## cubic Co2TiZn (111) surface (Fm-3m, #225)
ML-r2SCAN meta-GGA results
work function: 3.96 eV

## tetragonal CaAl2Te4 (P4/nbm, #125), Sm-on-Ca substitution (Sm_{Ca})
ML-r²SCAN+rVV10 with HSE06 band edges results
remark: further charges may be stable; 4f levels left out
transition level above valence band (+1/0): 1.92 eV

## triclinic C10H13IO5S (P-1, #2)
ML-r²SCAN+rVV10 results
predicted band gap: 3.54 eV

## tetragonal MgBe10Si4Sb2 (P-4m2, #115), neutral vacancy on the Sb sublattice (V_{Sb}), Sb-rich
ML-r2SCAN meta-GGA results
defect formation energy: 2.29 eV

## Si(111) on Zr3Al3C5(0001)
ML-r²SCAN+rVV10 results
remark: this method failed a lab check
work of separation: 2.71 J/m²

## C2/c Ta6S(10-1) on Cc Cu2SnS3(010)
ML-r²SCAN+rVV10 with HSE06 band edges results
remark: this method failed a lab check
electron barrier: 0.00 eV

## Au(001) on MgF2(101) (rutile type)
ML-r²SCAN+rVV10 with HSE06 band edges results
electron barrier: 3.82 eV

## GaAs0.75P0.25/GaAs on GaAs0.4375P0.5625(001)
ML-HSE06+SOC results
remark: this method failed a lab check
electron barrier from the first layer into the second: -0.14 eV

## SrS2(112) on K2Se(110)
ML-r²SCAN+rVV10 results
remark: this method failed a lab check
work of separation: 0.66 J/m²

## monoclinic Ba3ScAs3 (11-3) surface (P2_1/c, #14), from the bulk band edges
ML-r2SCAN meta-GGA results
ionization potential: 3.21 eV

## In0.3125Al0.375Ga0.3125As0.4375P0.5625/Al0.0625Ga0.9375P0.9375Sb0.0625 heterojunction, pseudomorphic on GaAs(001)
ML-HSE06+SOC results
remark: this method failed a lab check
hole barrier from the first layer into the second: -0.24 eV

## monoclinic CaMo3(LaO3)4 (C2, #5)
ML-r²SCAN+U results
mean electron mass: 5.8 electron masses

## SrAl2Se4 (C2/c)
ML-r2SCAN meta-GGA results
mean electron mass: 0.45 electron masses

## SbSi15F64 (P-43m)
ML-r2SCAN meta-GGA results
mean electron mass: 8.5 electron masses

## amorphous silicon yttrium tantalum oxynitride (Si0.54Y0.26Ta0.2O1.635N0.223)
ML-r2SCAN meta-GGA results
remark: a learned potential made the glass
formation energy: -2.89 eV/atom

## BiScxLu1−xO3 (x = 0.5)/PbTiO3 heterojunction, pseudomorphic on SrTiO3(001)
an ML model of a dielectric-dependent hybrid+SOC results
remark: this method failed a lab check
electron barrier from the first layer into the second: -1.07 eV

## trigonal sodium hexafluorohafnate (P-3m1, #164)
ML-r2SCAN meta-GGA results
mean electron mass: 1.27 electron masses

## tetragonal Zr2CoC2H (110) surface (P4/nmm, #129)
ML-r2SCAN meta-GGA results
surface energy: 1.69 J/m²

## monoclinic ordered SnSe0.25S0.75 (Pm, #6), F-on-S substitution (F_{S})
ML-HSE06 hybrid DFT results
remark: further charges may be stable
transition level above valence band (0/-1): 1.07 eV

## amorphous P18Ge56Te26
ML-r²SCAN+rVV10 results
remark: a learned potential made the glass
Young's modulus: 45.5 GPa

## C12H16W6O10 (P-1)
ML-HSE06 hybrid DFT results
predicted band gap: 3.15 eV

## Ga3Mg2Os (Cmmm)
ML-r2SCAN meta-GGA results
energy of formation: -0.12 eV per atom

## monoclinic MgSb2O4 (C2/m, #12)
ML-r²SCAN+rVV10 results
mean electron mass: 0.68 electron masses

## TaB(010)/Cu2ZnGeS4(001) stack
ML-r²SCAN+rVV10 with HSE06 band edges results
remark: this method failed a lab check
electron barrier: 0.80 eV